BiZrNbO6 [P-31c, no. 163] was studied in ML-DFT (r2SCAN) (remark: without LO-TO splitting), where its maximum zone-center phonon frequency (no LO-TO splitting) equals 715 cm^-1.
Within ML-r2SCAN+rVV10, Ca6ScS8 [Fm-3m, no. 225] (remark: without LO-TO splitting) is found to have a maximum zone-center phonon frequency (no LO-TO splitting) of 318 cm^-1.
Within ML-r2SCAN+rVV10, YZr2ScMn2Se9 [P-1, no. 2] (remark: without LO-TO splitting) is found to have a maximum zone-center phonon frequency (no LO-TO splitting) of 263 cm^-1.
Within ML-r2SCAN+U, Rb2V(H2P2O7)2·2H2O [P-1, no. 2] (remark: without LO-TO splitting) is found to have a maximum zone-center phonon frequency (no LO-TO splitting) of 3377 cm^-1.
Within ML-DFT (r2SCAN), Ca6Au2N3Cl [P-3m1, no. 164] (remark: without LO-TO splitting) is found to have a maximum zone-center phonon frequency (no LO-TO splitting) of 472 cm^-1.
Na3ReF8 [I4/mmm, no. 139] was studied in ML-DFT (r2SCAN) (remark: without LO-TO splitting), where its maximum zone-center phonon frequency (no LO-TO splitting) equals 635 cm^-1.
Within ML-r2SCAN+rVV10, Bi2Al3As3S3 [Pmm2, no. 25] (remark: without LO-TO splitting) is found to have a maximum zone-center phonon frequency (no LO-TO splitting) of 480 cm^-1.
Within ML-DFT (r2SCAN), Ta8C5 [R-3m, no. 166] (remark: without LO-TO splitting) is found to have a maximum zone-center phonon frequency (no LO-TO splitting) of 714 cm^-1.
MgCa3Mn2O8 [P4mm] was studied in ML-r2SCAN+U (remark: without LO-TO splitting), where its maximum zone-center phonon frequency (no LO-TO splitting) equals 754 cm^-1.
Sr2CoTaO6 [P63/mmc, no. 194] was studied in ML-DFT (r2SCAN) (remark: without LO-TO splitting), where its maximum zone-center phonon frequency (no LO-TO splitting) equals 891 cm^-1.
Ca2B5O9Br·H2O [P1, no. 1] was studied in ML-DFT (r2SCAN) (remark: without LO-TO splitting), where its maximum zone-center phonon frequency (no LO-TO splitting) equals 3710 cm^-1.
Within ML-DFT (r2SCAN), Th2Mn3Cr2Se12 [C2, no. 5] (remark: without LO-TO splitting) is found to have a maximum zone-center phonon frequency (no LO-TO splitting) of 265 cm^-1.
SrCa5P4 [P-3m1, no. 164] was studied in ML-DFT (r2SCAN) (remark: without LO-TO splitting), where its maximum zone-center phonon frequency (no LO-TO splitting) equals 298 cm^-1.
Ta2Zn3Cu12Mo12Rh18 [Pm] was studied in ML-DFT (r2SCAN) (remark: without LO-TO splitting), where its maximum zone-center phonon frequency (no LO-TO splitting) equals 287 cm^-1.
Within ML-DFT (r2SCAN), CsVB2O6 [Cmc21, no. 36] (remark: without LO-TO splitting) is found to have a maximum zone-center phonon frequency (no LO-TO splitting) of 1447 cm^-1.
Within ML-DFT (r2SCAN), CuTi8N4 [C2/m, no. 12] (remark: without LO-TO splitting) is found to have a maximum zone-center phonon frequency (no LO-TO splitting) of 626 cm^-1.
Within ML-DFT (r2SCAN), Sn2GeO6 [Pbcn] (remark: without LO-TO splitting) is found to have a maximum zone-center phonon frequency (no LO-TO splitting) of 788 cm^-1.
Sr2LaCoO5 [P-1, no. 2] was studied in ML-r2SCAN+U (remark: without LO-TO splitting), where its maximum zone-center phonon frequency (no LO-TO splitting) equals 670 cm^-1.
Within ML-HSEsol, IrPo3O8 [Ia-3, no. 206] (remark: without LO-TO splitting) is found to have a maximum zone-center phonon frequency (no LO-TO splitting) of 737 cm^-1.
Within ML-DFT (r2SCAN), BaSrMgMoO6 [F-43m, no. 216] (remark: without LO-TO splitting) is found to have a maximum zone-center phonon frequency (no LO-TO splitting) of 825 cm^-1.
BaCa4O5 [P31m, no. 157] was studied in ML-DFT (r2SCAN) (remark: without LO-TO splitting), where its maximum zone-center phonon frequency (no LO-TO splitting) equals 510 cm^-1.
Within ML-DFT (r2SCAN), Sr3SnS4 [R-3m, no. 166] (remark: without LO-TO splitting) is found to have a maximum zone-center phonon frequency (no LO-TO splitting) of 251 cm^-1.
La4O4(O2)3 [C2/m, no. 12] was studied in ML-r2SCAN+rVV10 (remark: without LO-TO splitting), where its maximum zone-center phonon frequency (no LO-TO splitting) equals 1168 cm^-1.
Cs2CuTaSe4 [Fddd, no. 70] was studied in ML-r2SCAN+rVV10 (remark: without LO-TO splitting), where its maximum zone-center phonon frequency (no LO-TO splitting) equals 295 cm^-1.